These calculated values have been blurred a little, so none is exact.

The approximate DFT-HSE06 result for the 3D migration energy barrier E_m of K migration by the interstitial mechanism in GaAs (F-43m, zinc-blende, charge +1) is 1.06 eV.
Going by approximate DFT-r2SCAN, the migration energy along [0 1 0] for lithium diffusing interstitially in InGaZnO4 (P2/m, ordered crystalline, 1+ charge state) should be 0.46 eV.
With approximate DFT-r2SCAN, the migration energy along [1 0 0] for carbon diffusing interstitially in NiSi (Pnma, orthorhombic) is about 1.0 eV.
When Fe migration by the interstitial mechanism in Al2O3 (R-3c, corundum, charge +2) (remark: At the highest saddle the closed shell isn't the lowest electronic state; If the spin changes on the way, to 4 unpaired electrons, the barrier in r2SCAN could be as low as 3.06 eV; If the spin changes on the way, to 4 unpaired electrons, the barrier in HSE06 could be as low as 2.54 eV; If the spin changes on the way, to 2 unpaired electrons, the barrier in r2SCAN in the smaller cell could be as low as 3.61 eV) is treated with approximate DFT-HSE06, the migration energy along [0 0 1] is 4.31 eV.
In the approximate DFT-HSE06 description of the copper–vacancy pair moving on the zinc sublattice in ZnTe (2- charge state, unpaired electrons: 1) (remark: At the lowest form or the saddle a carrier is only weakly bound, and spreads over much of the supercell), the 3D migration energy barrier E_m is 0.77 eV.
Estimated 3D migration energy barrier E_m for carbon diffusing interstitially in TiO2 (I41/amd, anatase, 4+ charge state) (approximate DFT-r2SCAN): about 1.62 eV.
The approximate DFT-HSE06 value of the ΔE_m for migration in the (0 0 1) plane for Co migration by the interstitial mechanism in ZnO (P63mc, wurtzite, charge +2, unpaired electrons: 3) is 1.1 eV.
System: sulfur diffusing interstitially in SiC (P63mc, 4H, neutral charge state); functional: approximate DFT-HSE06; ΔE_m for migration in the (0 0 1) plane: about 1.55 eV.
This section concerns silicon diffusing interstitially in LaAlO3 (R-3c, rhombohedral, 4+ charge state) (remark: r2SCAN's barrier changed by +0.31 eV from the smaller supercell to the larger, so it may not be converged in the cell's size), whose 3D migration energy barrier E_m in approximate DFT-r2SCAN is 0.50 eV.
What does approximate DFT-r2SCAN give for the 3D migration energy barrier E_m of indium diffusing interstitially in Cu2O (Pn-3m, cuprite, 1+ charge state)? 0.21 eV.
Applied to germanium diffusing interstitially in Y2O3 (Ia-3, bixbyite, 4+ charge state), approximate DFT-r2SCAN gives the 3D migration energy barrier E_m as 2.05 eV.
The approximate DFT-r2SCAN result for the 3D migration energy barrier E_m of lanthanum diffusing interstitially in ZnO (3+ charge state) (remark: In r2SCAN a form with the displaced host atom further from the guest, or the host further rearranged, lies up to 0.5 eV below the lowest compact form) is about 1.1 eV.
Question: For iron diffusing interstitially in MgO (neutral charge state, unpaired electrons: 2), what is the 3D migration energy barrier E_m in approximate DFT-HSE06? Answer: about 0.0 eV.
Entry for hafnium diffusing interstitially in SnO2 (P42/mnm, rutile, 4+ charge state): approximate DFT-r2SCAN migration energy along [0 0 1] = 1.09 eV.
For chlorine diffusing interstitially in ZnSe (1- charge state), the 3D migration energy barrier E_m expected from approximate DFT-HSE06 is 0.6 eV.
